Learned estimates of DFT results for known or invented materials (not first-principles results).

Calculations on LiMnSb (space group P4/nmm, #129) with ML-r2SCAN yield an average linear thermal expansion coefficient at 300 K of 17.2 ppm/K. With ML-r²SCAN+rVV10 with HSE06 band edges, we obtain for the Li_Sr defect in Sr3GeO (space group Pnma, #62) (under the most favorable growth conditions for the defect) (remark: further charges may be stable) a formation energy for E_F in the middle of the band gap of 0.47 eV.